Estimates, from a fitted model

# ML-estimated electronic permittivity; ML-estimated highest phonon frequency [cm⁻¹]; ML-estimated formation enthalpy [eV/atom]
tetragonal K₃NaGe₃Se₈ [P4/nbm] = 4.76 330 -0.84
KNi₀.₉₇Ca₀.₀₃F₃ = 2.14 470 -2.65
Sm2NiO4 = 4.67 670 -3.02
Al₀.₁₆Ga₀.₈₄N = 4.90 740 -0.87
CdGe2As2O8 = 3.50 900 -1.62
KS₃ = 4.19 500 -0.63
Cd₀.₇₅Cu₀.₂₅S = 5.9 320 -0.64
LuV₄S₈ = 13.4 410 -1.32
Sr₂Br₂O = 3.15 360 -2.77
GeCr₄Se₇ = 11.9 310 -0.64
TeNCl = 5.3 1100 0.09
La₆P₁₇Pt₆ = 15.7 410 -1.09
GeHg4Se6 = 9.9 260 -0.26
BiMn₇Se₁₂ = 12.0 240 -0.62
Ge₃(YO₃)₄ = 3.31 850 -3.09
AlSb₀.₆₆P₀.₃₄ = 9.3 410 -0.41
Li2Sc2PtS5 = 7.0 390 -1.62
triclinic CuWS₄ [P-1] = 8.5 480 -0.47
Al₀.₁₂Ga₀.₃₈In₀.₅P₀.₉₉As₀.₀₁ = 8.9 420 -0.45
LaB(NbO₄)₂ = 4.41 1200 -3.11
Li₂Ce₂Al₂Se₄S₃ = 5.0 480 -1.76
BeO₀.₅S₀.₅ = 4.29 780 -2.08
NdCu₂O₄ = 6.9 630 -1.89
BiN = 15.2 330 0.37